# Predictions of a model fitted to DFT for known or invented materials (not simulated directly)

## zinc diphosphide (ZnP2) in P4_32_12, (103) face
ML-r2SCAN results
tensile surface stress averaged over directions: 0.29 N/m

## Cu3SbF12 in P-1, (1-10) surface
ML-r2SCAN results
tensile surface stress averaged over directions: 0.48 N/m

## LuFeF6 in P-31c, (0001) surface
ML-r2SCAN results
tensile surface stress averaged over directions: -0.16 N/m

## WNi4Pd3 (103) surface in I4/mmm
ML-r2SCAN results
tensile surface stress averaged over directions: 2.50 N/m

## LiAl2PS2 (310) surface in Cmc2_1
ML-r2SCAN+rVV10 results
tensile surface stress averaged over directions: 0.10 N/m

## MgCdBe2Te4 (001) surface in I-42m
ML-r2SCAN+rVV10 results
tensile surface stress averaged over directions: -0.47 N/m

## Mg2Ni3Ge2 (11-20) surface in R3m
ML-r2SCAN results
tensile surface stress averaged over directions: 1.61 N/m

## Bi3Ga in Pm-3n, (100) surface
ML-r2SCAN results
tensile surface stress averaged over directions: 0.48 N/m

## KSc3Te4 (0001) surface in P-3m1
ML-r2SCAN+rVV10 results
tensile surface stress averaged over directions: 0.17 N/m

## GaTiSbO6 (10-10) surface in P-31c
ML-r2SCAN results
tensile surface stress averaged over directions: -1.04 N/m

## Zn(ClO4)2 (010) surface in P2_1/c
ML-r2SCAN results
tensile surface stress averaged over directions: 0.20 N/m

## BaPdCd in Pnma, (100) surface
ML-r2SCAN results
tensile surface stress averaged over directions: 0.79 N/m